ML estimates (not calculations).

1. BaAg2CuF6 (space group No. 14): ML-r2SCAN elastic constant (C13) 49 GPa
2. C8Cs10Cl2MnN4O2 (space group No. 15), (110) face: ML-r2SCAN+rVV10 predicted gap at face 1.44 eV